Rough figures, taken from calculations and perturbed at random

Calculations on the W_Hf-V_O complex in Hf0.5Zr0.5O2 in hafnia's polar orthorhombic form, with Hf and Zr in alternate (001) planes with approximate HSE06 yield a transition level below conduction band (0/-2) of 1.21 eV.